Calculated results with some random noise added

monoclinic HfO2, complex formed by an Al-on-Hf substitution and a Lu-on-Hf substitution
functional: approximate HSE06
remark: the host may rearrange around Al_Hf–Lu_Hf(0)
association energy for neutral defects (positive if bound): 1.45 eV